Machine-learning estimates, not calculations

HfZrO4 (Pc), Li interstitial with La substituting for Zr as its nearest neighbour, an ordered alloy by ML-estimated HSE06 (remark: shallow levels aren't counted) => transition level below conduction band (+2/+1) 5.12 eV